Crystal, Space group, System, Method, Remark, Result
In₅SnSb₃Te, "C222₁, no. 20", -, ML-r²SCAN+rVV10, without LO-TO splitting, highest optical phonon frequency at Γ 197 1/cm
Rb₃TlGeO₅, "R3̄m, no. 166", -, ML-r²SCAN, -, electron effective mass 0.44 m_e
LiMg2SbP, P21, Li vacancy, ML-DD-RSH-CAM, further charges may be stable, charge-state transition level (0/-) referenced to the VBM 0.11 eV
"junction between GaAsSb (75% Sb) and GaAs, (001) orientation, at the in-plane lattice constant of GaAs", -, -, ML-HSE06+SOC, this method failed a lab check, band offset CBM(GaAs) − CBM(GaAs₀.₂₅Sb₀.₇₅) -0.18 eV